Rough figures, taken from calculations and perturbed at random

Within approximate HSE06, a nearest-neighbor pair of a H_i interstitial and a silicon atom occupying a zinc site in wurtzite ZnO is found to have a +3/+1 charge-state transition energy above the VBM of 2.46 eV.

Cl on Te's site next to a vacancy of Zn in cubic ZnTe was studied in approximate HSE06, where its binding energy of the +1 complex equals 0.89 eV.

Within approximate HSE06, C occupying one Si site in the first coordination shell of H at an interstitial site in 4H-SiC is found to have a neutral complex dissociation energy of 2.51 eV.

Within approximate HSE06, the first-neighbour pair formed by Si on the Sb sublattice and a single Ga atom replacing Sb in zinc-blende GaSb [F-43m] (remark: Ga_Sb(0) may not be converged) is found to have a complex binding energy, Ga_Sb(0) + Si_Sb(-1) → Ga_Sb–Si_Sb(-1) of -0.05 eV.

Diffusing Mg interstitials in the +2 charge state in rutile GeO2 was studied in approximate HSE06, where its migration barrier (along [0 0 1]) equals 0.33 eV.

The Si_In-Zn_In complex in bixbyite In2O3 [Ia-3] was studied in approximate HSE06, where its fixed-charge binding energy for Si_In(+1) + Zn_In(-1) → Si_In–Zn_In(0) equals 0.95 eV.

The N monovacancy adjacent to Ca at a site normally held by Al in wurtzite AlN was studied in approximate HSE06, where its -1/-2 level relative to the VBM equals 5.56 eV.

N substituting for O and F occupying one O site on neighbouring sites in HfZrO4 [Pc] (an ordered alloy) was studied in approximate HSE06, where its binding energy (positive if they attract) (F_O(0) + N_O(-1) → F_O–N_O(-1)) equals -0.46 eV.

Mg occupying one Al site paired with the Al monovacancy at nearest-neighbour distance in α-Al2O3 [R-3c] was studied in approximate HSE06 (remark: Mg_Al–v_Al can rearrange into a lower defect; v_Al can rearrange into a lower defect), where its energy released by the reaction Mg_Al(-1) + v_Al(-1) → Mg_Al–v_Al(-2) equals 0.02 eV.

Within approximate HSE06, Sn at a Si site paired with an O_i interstitial in α-quartz SiO2 (remark: the host may rearrange around Sn_Si–O_i(-1)) is found to have a ε(0/-1) above the valence band maximum of 3.05 eV.

Within approximate HSE06, a vacant Ga site in zinc-blende GaAs [F-43m] (remark: v_Ga can rearrange into a lower defect) is found to have a transition level above valence band (0/-1) of 0.41 eV.

Y on Zr's site next to Y on Zr's site in monoclinic ZrO2 [P21/c] was studied in approximate HSE06 (remark: the host may rearrange around Y_Zr–Y_Zr(+1); the host may rearrange around Y_Zr(+1)), where its energy lowering upon pairing, Y_Zr(0) + Y_Zr(+1) → Y_Zr–Y_Zr(+1) equals 1.23 eV.

Within approximate HSE06, Ge on La's site next to a vacancy of O in A-type La2O3 is found to have a binding energy at E_F = mid-gap of 0.02 eV.

Within approximate r2SCAN, In_Rh–V_Rh pair in Rh [Fm-3m] (fcc) is found to have a kinetic barrier to long-range diffusion (in all three dimensions) of 2.04 eV.

Within approximate r2SCAN, Sn_Mg with a neighbouring V_Mg carrying total charge 0 in MgO [Fm-3m] (rock-salt) is found to have a migration enthalpy (in all three dimensions) of 2.83 eV.

Interstitial La diffusion in HfSiO4 [I41/amd] (zircon-type, charge +3) was studied in approximate r2SCAN, where its migration enthalpy (along [0 0 1]) equals 1.96 eV.

Within approximate HSE06, the first-neighbour pair formed by Mg occupying one Zn site and N occupying one O site in crystalline InGaZnO4, with Ga and Zn ordered in rows (remark: Mg_Zn–N_O(+5) has rearranged away from the named sites; Mg_Zn–N_O(+5) may not be converged; Mg_Zn–N_O(+4) has rearranged away from the named sites; Mg_Zn–N_O(+4) may not be converged) is found to have a +5/+4 ionization level above the VBM of 0.06 eV.

Within approximate HSE06, a F interstitial paired with a F_i interstitial in germanium is found to have a binding energy with pair and constituents neutral of 0.92 eV.

B on Si's site next to interstitial Si in silicon was studied in approximate HSE06, where its binding energy, neutral complex from neutral partners equals 1.35 eV.

Within approximate HSE06, substitutional Lu on the Hf site directly beside the V_O defect in monoclinic HfO2 is found to have a 0/-1 thermodynamic level (from VBM) of 4.29 eV.

Within approximate HSE06, Sc at a Ga site beside Li substituting for Ga in wurtzite GaN [P63mc] is found to have a ε(-1/-2) measured down from the conduction band edge of 2.61 eV.

Within approximate r2SCAN, the +2 state of Ru_int in zircon, ZrSiO4 (remark: At the highest saddle the closed shell isn't the lowest electronic state; If the spin changes on the way, to 2 unpaired electrons, the barrier in r2SCAN could be as low as 1.82 eV; If the spin changes on the way, to 2 unpaired electrons, the barrier in HSE06 could be as low as 1.93 eV) is found to have a diffusion barrier (along [0 0 1]) of 2.17 eV.

Within approximate HSE06, the 1NN complex of substitutional C on the N site with a vacancy left by a missing N atom in hexagonal BN (remark: C_N–v_N(-1) has rearranged away from the named sites; at or just beyond a band edge in HSE06) is found to have an energy of the -1/-2 transition above the valence band top of 5.15 eV.

Mg migration by the interstitial mechanism in SnO [P4/nmm] (tetragonal, charge +2) was studied in approximate HSE06 (remark: r2SCAN's barrier changed by +0.50 eV from the smaller supercell to the larger, so it may not be converged in the cell's size), where its activation energy for migration (in all three dimensions) equals 1.25 eV.

Within approximate r2SCAN, diffusing Cu interstitials carrying total charge +1 in garnet Y3Al5O12 is found to have a hopping barrier for long-range diffusion (in all three dimensions) of 0.36 eV.

The +2 state of interstitially diffusing Ca in Ga2O3 (β-phase) was studied in approximate HSE06, where its diffusion barrier (along [0 1 0]) equals 0.78 eV.

Mn in interstitial configuration, q = +2 in Si3N4 (β-phase, unpaired electrons: 5) was studied in approximate r2SCAN, where its activation energy for migration (along [0 0 1]) equals 0.22 eV.

Within approximate HSE06, a single Ga vacancy directly beside the Zn_Ga substitutional defect in zinc-blende GaP [F-43m] (remark: Zn_Ga–v_Ga can rearrange into a lower defect; v_Ga can rearrange into a lower defect) is found to have a defect-pair binding energy for Zn_Ga(-1) + v_Ga(-2) → Zn_Ga–v_Ga(-3) of -0.45 eV.

N on O's site next to Y on Ti's site in anatase TiO2 [I41/amd] was studied in approximate HSE06 (remark: N_O–Y_Ti(+4) has rearranged away from the named sites; N_O–Y_Ti(+4) may not be converged; the host may rearrange around N_O–Y_Ti(+4)), where its binding energy (positive if they attract) (Fermi level at mid-gap) equals -0.05 eV.

Within approximate HSE06, the Al vacancy adjacent to one Ca atom in place of a host La atom in rhombohedral LaAlO3 is found to have a binding energy when E_F lies at mid-gap of -0.21 eV.

Within approximate HSE06, substitutional O on the F sublattice paired with a V_Ca vacancy in CaF2 [Fm-3m] (remark: the host may rearrange around O_F–v_Ca(-1); O_F–v_Ca can rearrange into a lower defect) is found to have an energy of the -1/-2 transition above the valence band top of 3.99 eV.

Within approximate HSE06, substitutional C on the N site next to C substituting for N in Si2N2O [Cmc21] is found to have a neutral-state association energy of 0.05 eV.